Surrogate-model predictions

compound  method  remark  interfacial work of separation [J m⁻²]
Li₃P(0001) [P6₃/mmc] grown on GaGeTe(0001) [R3̄m]  surrogate r2SCAN+rVV10  -  0.37
RbPrSe₂(101̄1) [R3̄m] grown on TlBiTe₂(0001) [R3̄m]  surrogate r2SCAN+rVV10  -  0.36
Mo(110) [Im3̄m] grown on CuI(110) [F4̄3m]  surrogate r2SCAN+rVV10  this method failed a lab check: work of separation  1.6
HfB₂(112̄0) [P6/mmm] grown on MoSi₂(101) [I4/mmm]  surrogate r2SCAN+rVV10  -  3.72
Na₂O(111) [Fm3̄m] grown on Ga₂Te₅(100) [I4/m]  surrogate r2SCAN+rVV10  -  0.29
MgAs₄(100) [P4₁2₁2] grown on BiOCl(001) [P4/nmm]  surrogate r2SCAN+rVV10  -  0.25
K(110)/FeSi-type RhSi(110) interface  surrogate r2SCAN+rVV10  this method has passed no lab check, and failed one on pairs that react  1.28
Ga(010)/rock salt-type HfC(001) interface  surrogate r2SCAN+rVV10  this method has passed no lab check, and failed one on pairs that react  2
RuO₂(101) [P4₂/mnm] grown on Al₄CO₄(110) [Cmc2₁]  surrogate r2SCAN+rVV10  this method failed a lab check: work of separation  1.17
Tl(0001)/rutile-type SnO₂(101) interface  surrogate r2SCAN+rVV10  this method failed a lab check: a work of adhesion's change between two substrates  1.13
MgO₂H₂(0001) [P3̄m1] grown on CaMg₂N₂(0001) [P3̄m1]  surrogate r2SCAN+rVV10  -  1.01
Si₂CN₄(100) [Aea2] grown on GeO₂(100) [P4₂/mnm]  surrogate r2SCAN+rVV10  -  1.64
Pa-3 MgTe2(100) on Pnnm FeSe2(010)  surrogate r2SCAN+rVV10  -  0.43
GaBO₃(101̄4) [R3̄c] grown on RbCl(100) [Fm3̄m]  surrogate r2SCAN+rVV10  -  0.42
TiRe(111) [Pm3̄m] grown on Ge₂Sb₂Te₅(0001) [P3̄m1]  surrogate r2SCAN+rVV10  this method failed a lab check: work of separation  2.71
Ag(111) [Fm3̄m] grown on Nb₅N₆(0001) [P6₃/mcm]  surrogate r2SCAN+rVV10  -  1.84